Formula	Symmetry	System	Functional	Remark	Result
Cs8NaYZr3As8	P222	Zr vacancy, in the growth that favours it most	ML-r2SCAN+rVV10 with HSE06 band edges	further charges may be stable	formation energy with Fermi level in mid gap 1.85 eV
NdYB2N4	C2	Si on B's site, in the growth that favours it most	ML-r2SCAN with HSE06 band edges	further charges may be stable	formation energy with Fermi level in mid gap 1.06 eV
La24Al7MoO48	Cm	O vacancy, in the growth that favours it most	ML-r2SCAN with HSE06 band edges	further charges may be stable	formation energy with Fermi level in mid gap 1.26 eV
Bi$_2$BaO$_4$	C2/m, No. 12	N dopant on an O site, growth conditions most conducive to defect formation	ML-r2SCAN+rVV10 with HSE06 band edges	further charges may be stable	formation energy with Fermi level in mid gap 3.01 eV
Cu2Al2TeSe3	C2	N on Se's site, in the growth that favours it most	ML-r2SCAN with HSE06 band edges	further charges may be stable	formation energy with Fermi level in mid gap 1.92 eV
titania	Pbca, No. 61	H interstitial	an ML model of the study of a defect (r2SCAN, against HSE06's band edges, with one trapped carrier's self-interaction removed)	further charges may be stable	defect's formation energy in mid-gap, under the growth that favours it -0.37 eV
SnMg$_6$O$_8$	Fm-3m, No. 225	native Sn interstitial, growth conditions most conducive to defect formation	ML-r2SCAN with HSE06 band edges	further charges may be stable	formation energy with Fermi level in mid gap 1.36 eV
TiBi$_{12}$O$_{20}$	I23, No. 197	Nb dopant on a Ti site, growth conditions most conducive to defect formation	ML-r2SCAN with HSE06 band edges	further charges may be stable	formation energy with Fermi level in mid gap -0.11 eV